# Predictions of a model fitted to DFT for known or invented materials (not calculations)

* Pt7Cu/4H-SiC(000-1) Schottky junction: ML-DFT-r2SCAN areal energy density of the interface -0.69 J/m^2
* NaReO4 (I41/a): ML-DFT-r2SCAN average LTC at 300 K excluding isotope scattering, from r2SCAN Boltzmann transport calculations 0.99 W m-1 K-1